Values estimated by a neural network

With ML-DFT-r2SCAN, we obtain for HfAlVAgBi4O16 (C2/m) a spectral width of the hyperbolic regime of 0.13 eV.

With ML-DFT-r2SCAN, we obtain for Y(SCl3)Ni (P2_1/m) an E(VB) − E(VB−1) of 0.03 eV.

With ML-r2SCAN and r2SCAN+rVV10, we obtain for CaCu2SiSe4 (P1) a wavenumber of the highest-lying longitudinal polar phonon of 449 1/cm.

Calculations on H_i in Sr2Zr3O8 (C2/m) (growth conditions most conducive to defect formation) with ML-r2SCAN with HSE06 band edges (remark: further charges may be stable) yield a formation energy at the VBM for charge state -1 of 5.8 eV.